Predictions of a model fitted to DFT for real and hypothetical materials.

ML-r²SCAN predicts that monoclinic LiAgZn₄Sb₂O₈ in P2₁/c, no. 14 has a shear modulus of 20.7 GPa.

ML-r2SCAN+rVV10 predicts that P212121 KAs(001) on Pm-3m Rb3AuO(100) (remark: this method failed a lab check) has a work of separation of 0.49 J/m².

ML-r²SCAN gives the (110) surface of ZrTaC2 in P4/mmm a work function of 3.38 eV.

ML-r²SCAN predicts that orthorhombic BeSnAs₂ (beryllium tin arsenide) in Pna2₁, no. 33 (temperature: 300) has a mean lattice thermal conductivity with one isotope of each element at 300 K by the Boltzmann equation in r2SCAN of 22.0 W/(m K).

ML-r²SCAN predicts that the (10-11) surface of Sr5Ga9 in R-3m has a work function of 2.66 eV.

ML-r2SCAN with HSE06's shift predicts that amorphous Si67Ag15Ba13Ti5 oxide (remark: a learned potential made the glass; this method failed a lab check) has a predicted Tauc gap of 4.60 eV.

ML-r²SCAN predicts that the (112̄9) surface plane of hexagonal Mg₄HfN₄ (magnesium hafnium nitride) in P6₁, no. 169 has a surface energy of 1.62 J/m2.

ML-HSE predicts that a H interstitial (Hᵢ) in orthorhombic RbSbB₂O₆ in Pmn2₁, no. 31 (remark: further charges may be stable) has a transition level above valence band (0/-1) of 3.85 eV.

ML-r2SCAN+rVV10 with HSE06 band edges predicts that the bcc Cr (100)/hexagonal BeO (101̄0) interface (remark: this method failed a lab check) has an electron barrier of 4.50 eV.

ML-r²SCAN predicts that a neutral missing In atom (v_In) in rhombohedral ScInSe₂ (scandium indium selenide) in R3̄m, no. 166 (In-rich) has a formation energy of -0.17 eV.

ML-r²SCAN predicts that the (110) surface plane of half-Heusler LiAlGe has a work function of 3.78 eV.

ML-r2SCAN+rVV10 gives tetragonal K₄TePbBr₆Cl₂ in I4̄, no. 82 a shear modulus of 7.2 GPa.

ML-r2SCAN+rVV10 gives fcc Au (111) on an orthorhombic Gd₃GaO₆ (110) substrate (remark: this method failed a lab check) a work of separation of 0.86 J/m².

ML-r2SCAN and r2SCAN+rVV10 predicts that hexagonal Cs₄Tl₂I₁₁Cl₅ in P6₃/mmc, no. 194 has a static dielectric constant of 10.3.

ML-HSE06 with spin-orbit coupling gives cubic cadmium gallium selenide in Fd3̄m, no. 227 a predicted band gap of 0.94 eV.

ML-r²SCAN predicts that the (001) surface plane of orthorhombic La₁₂InSi₅ (lanthanum indium silicide) in Immm, no. 71 has a work function of 2.63 eV.

ML-r²SCAN predicts that rhombohedral Ca₂RhSi (calcium rhodium silicide) in R3m, no. 160 has a predicted band gap of 0.00 eV.

ML-r2SCAN with HSE06 band edges gives the 3C-SiC (110)/NbPd₃ interface (remark: this method failed a lab check) an electron barrier of 0.65 eV.

ML-r²SCAN predicts that AuPb3 on O-terminated diamond(111) has an interface energy of -1.51 J/m².

ML-r²SCAN predicts that SbY on amorphous ZrO2 (remark: a learned potential made the glass) has a unrelaxed work of separation of 2.05 J/m².

ML-r²SCAN predicts that the (001) surface plane of tetragonal La₆Hf₉Ta₂BeN₁₂ in I4̄m2, no. 119 has a surface energy of 0.95 J/m2.

ML-r²SCAN gives the (312) surface plane of triclinic Zr₅Te₄ (zirconium telluride) in P1̄, no. 2 a work function of 3.50 eV.

ML-r2SCAN+rVV10 gives a neutral missing Te atom (v_Te) in orthorhombic LiY₃Te₂ (lithium yttrium telluride) in Immm, no. 71 (Te-rich) a formation energy of 4.31 eV.

ML-r2SCAN+rVV10 predicts that orthorhombic Cs₂SrTe₂ (cesium strontium telluride) in Ibam, no. 72 has a predicted band gap of 2.61 eV.